Estimated by a model fitted to DFT

crystal	case	theory	binding energy (positive if they attract) (Cl_O(-1) + C_i(-2) → Cl_O–C_i(-3)) [eV]
monoclinic ZrO2	C interstitial directly beside Cl substituting for O	ML-estimated HSE06	0.49